Wherever a method is named below, the value is a machine-learned estimate of what it would give, not a calculation or measurement. Some random noise has been added.

The segregation energy per dopant atom for the W interstitial at an interface site in the V3Pt/Si(111) stack (remark: an idealized interface), according to ML-r2SCAN, is -2.1 eV.
In this work, the interface segregation energy (referenced to the dopant inside the semiconductor, negative if the best interface site attracts it) for a substitutional Ga atom at the interface that Si(001) forms with PdGa5 (remark: an idealized interface) at the ML-r2SCAN level is about -0.8 eV.
With the ML-r2SCAN functional, the segregation energy (final minus initial energy as the dopant leaves the semiconductor interior for the best interface site) for substitutional Zn at the HfGe2 (C49)/Si(001) interface (remark: an idealized interface) works out to -1.8 eV.
ML-r2SCAN puts the bulk-to-interface segregation energy for a single N interstitial at the amorphous ScTaO4/Si(001) interface (remark: an idealized interface; a learned potential made the glass) at -0.8 eV.
The ML-r2SCAN prediction for the dopant segregation energy (best interface site relative to the semiconductor interior, negative if the interface is preferred) of a single Pd interstitial at the Si(001) face beneath a layer of amorphous B0.9Hf0.1O1.55 (remark: an idealized interface; a learned potential made the glass) is 0.06 eV.
If ML-r2SCAN is used for the TiPt3 (relaxed from COD 1539263)/Si(110) interface with an interstitial Cr atom (remark: an idealized interface), the resulting dopant segregation energy (positive if the dopant prefers the semiconductor interior to every interface site) is -1.9 eV.
The ML-r2SCAN value of the segregation energy (minimum dopant energy over interface sites minus its energy within the semiconductor) for F at an interstitial site at the RhSi/SiGe(001) interface (remark: an idealized interface) is about -0.6 eV.
Applied to interstitial Al at the buried interface of Pt-covered Si(001) (remark: an idealized interface), ML-r2SCAN gives the solute segregation energy (energy with the dopant at its preferred interface site less that with it in the semiconductor) as -4.2 eV.
Note on interstitial Ru at the interface that Ge(001) forms with HfGe2 (remark: an idealized interface): segregation energy (best interface site versus semiconductor bulk, negative values favour pile-up) with ML-r2SCAN is -2.70 eV.
ML-r2SCAN solute segregation energy (energy with the dopant at its preferred interface site less that with it in the semiconductor) for an interface between Pb and SiGe(001) containing an extra Cl atom between lattice sites (remark: an idealized interface): -4.1 eV.
Modelling substitutional Zn at the interface that SiGe(110) forms with V3Si (A15) (remark: an idealized interface) with ML-r2SCAN, one finds that the dopant segregation energy is -0.9 eV.
